Please note that all values here are machine-learned estimates of the indicated method's results, not actual calculations or measurements. Some random noise has been added.

The surrogate HSE06 value of the neutral-state binding energy for the 1NN complex of the H-on-O substitution with Cd occupying one Y site in bixbyite Y2O3 is 1.79 eV.
The surrogate HSE06 value of the defect-defect binding energy for Se on the O sublattice as a nearest neighbour of Bi on the Sn sublattice in rutile SnO2 (remark: all defects neutral) is about 0.18 eV.
Evaluating the pair binding energy (neutral charge states, negative if unbound) for an extra Ta atom between lattice sites and a single Mo atom replacing La on neighbouring sites in rhombohedral LaAlO3 with surrogate HSE06 gives 6.4 eV.
If you need the binding energy (separated minus paired, all defects neutral) for a defect pair in Si2N2O with As on the Si sublattice next to the Mn-on-Si substitution, surrogate HSE06 gives about 5.40 eV.
For the defect-defect binding energy for a complex of Se on the O sublattice and Li on the Zn sublattice at nearest-neighbour separation in ZnO (remark: all defects neutral), the surrogate HSE06 value is 0.42 eV.
Evaluating the binding energy (cost of moving the two defects far apart, all species neutral) for the N_C substitutional defect immediately neighbouring interstitial Nb in diamond with surrogate HSE06 gives 5.4 eV.
